Estimated by a model fitted to DFT

{"compound": "hexagonal La2O3", "space_group": "P-3m1, trigonal", "system": "migration of the iodine interstitial, singly negative", "method": "ML-estimated r2SCAN", "migration barrier [eV]": 0.9}
{"compound": "zincblende GaP", "space_group": "F-43m, cubic", "system": "carbon–niobium defect pair (C_P–Nb_Ga)", "method": "ML-estimated HSE06", "E_bind (C_P[-] + Nb_Ga[+] ⇌ (C_P–Nb_Ga)[0], isolated defects minus complex) [eV]": 0.52}
{"compound": "3C-SiC", "space_group": "F-43m, cubic", "system": "lithium–cobalt defect pair (Li_C–Co_i)", "method": "estimated HSE06", "remark": "shallow levels aren't counted", "(3+/2+) thermodynamic transition level above the valence band edge [eV]": 0.11}
{"compound": "HfO2", "space_group": "Pca21", "system": "Ca on Hf's site next to Ta on Hf's site", "method": "estimated HSE06", "remark": "shallow levels aren't counted", "(2-/4-) thermodynamic transition level above the valence band edge [eV]": 5.53}
{"compound": "ordered zincblende SiGe", "space_group": "F-43m, cubic", "system": "migration of the zirconium interstitial, doubly positive", "method": "surrogate HSE06", "migration barrier [eV]": 1.97}
{"compound": "molybdenite (MoS2)", "space_group": "P63/mmc, hexagonal", "system": "silicon–titanium defect pair (Si_S–Ti_Mo)", "method": "ML-HSE06", "E_bind (Si_S[0] + Ti_Mo[2-] ⇌ (Si_S–Ti_Mo)[2-], isolated defects minus complex) [eV]": 0.03}
{"compound": "bixbyite In2O3", "space_group": "Ia-3", "system": "C on O's site next to Sc on In's site", "method": "surrogate HSE06", "E_bind (C_O[6+] + Sc_In[0] ⇌ (C_O–Sc_In)[6+], isolated defects minus complex) [eV]": 0.45}
{"compound": "hexagonal BN", "system": "oxygen at the nitrogen position next to a vanadium interstitial defect", "method": "surrogate HSE06", "remark": "shallow levels aren't counted", "(-/2-) thermodynamic transition level above the valence band edge [eV]": 5.49}
{"compound": "β-Si3N4", "system": "carbon–gallium defect pair (C_Si–Ga_Si)", "method": "ML-HSE06", "remark": "shallow levels aren't counted", "(-/3-) thermodynamic transition level above the valence band edge [eV]": 4.68}
{"compound": "CaF2", "space_group": "Fm-3m, cubic", "system": "potassium–yttrium defect pair (K_Ca–Y_Ca)", "method": "ML-predicted HSE06", "remark": "shallow levels aren't counted", "(0/2-) thermodynamic transition level above the valence band edge [eV]": 9.17}
{"compound": "alpha-quartz GeO2", "space_group": "P3121", "system": "Zn on Ge's site next to a vacancy of O", "method": "ML-predicted HSE06", "remark": "shallow levels aren't counted", "(2+/+) thermodynamic transition level above the valence band edge [eV]": 0.77}
{"compound": "C", "space_group": "Fd-3m, cubic", "system": "phosphorus–strontium defect pair (P_C–Sr_C)", "method": "surrogate HSE06", "E_bind (P_C[+] + Sr_C[-] ⇌ (P_C–Sr_C)[0], isolated defects minus complex) [eV]": 1.53}
{"compound": "alpha-Al2O3", "system": "phosphorus–titanium defect pair (P_O–Ti_Al)", "method": "ML-predicted HSE06", "remark": "shallow levels aren't counted", "(-/2-) thermodynamic transition level above the valence band edge [eV]": 6.95}
{"compound": "HfZrO4", "space_group": "Pc, monoclinic", "system": "boron–iodine defect pair (B_Hf–I_O), compositionally ordered alloy", "method": "estimated HSE06", "E_bind (neutral pair from neutral constituents, isolated defects minus complex) [eV]": 6.22}
{"compound": "wurtzite GaN", "system": "tungsten–vacancy defect pair (W_Ga–V_Ga)", "method": "estimated HSE06", "remark": "shallow levels aren't counted", "(+/0) thermodynamic transition level above the valence band edge [eV]": 1.14}
{"compound": "SrTiO3", "space_group": "I4/mcm", "system": "N migration by the interstitial mechanism, tetragonal, charge -3", "method": "ML-estimated HSE06", "migration barrier [eV]": 1.63}